Rough figures, taken from calculations and perturbed at random.

Within the approximate hybrid DFT (HSE06) approximation, the migration energy in the (0 0 1) plane for C migration by the interstitial mechanism in SnO (P4/nmm, tetragonal, charge -2) (remark: In r2SCAN a form with the displaced host atom further from the guest, or the host further rearranged, lies up to 0.8 eV below the lowest compact form) takes the value about 1.57 eV.
Note that the approximate DFT (r2SCAN) migration energy (Em) for three-dimensional transport for interstitial Ga (Ga_i) diffusion in fluorite-type CaF2 (charge state +1) is 1.4 eV.
For interstitial Na (Na_i) diffusion in zircon-type HfSiO4 (charge state +1), the approximate DFT (r2SCAN) migration barrier along [0 0 1] is 0.2 eV.
Q: What is the approximate DFT (r2SCAN) migration barrier along [0 0 1] for La migration by the interstitial mechanism in HfO2 (Pca21, polar orthorhombic, charge +3) (remark: In r2SCAN a form with the displaced host atom further from the guest, or the host further rearranged, lies up to 0.3 eV below the lowest compact form; The r2SCAN search in 96 sites also met a path whose top is at only about 2.9 eV)? A: about 3.4 eV.
Property: migration energy in the (0 0 1) plane; system: Zn-vacancy-assisted migration of Zn-site Si in ZnO (charge state 0); approximate DFT (r2SCAN) value: about 2.7 eV.
